Mg2Zn3Al in P63/mmc
functional: ML-DFT (r2SCAN)
ε2^inter(1.5 eV): 55.2

Li4Sr2CdSi2N6 in C2/m, (001) surface
functional: ML-DFT (r2SCAN)
predicted surface band gap: 1.63 eV

As2In2Mg in P6_3/mmc, no. 194, 300 K
functional: ML-DFT (r2SCAN)
lattice thermal conductivity: 1.84 W m-1 K-1

Rb3ZnCl5 in I4/mcm
functional: ML-r2SCAN+rVV10
modulus of elasticity: 27.8 GPa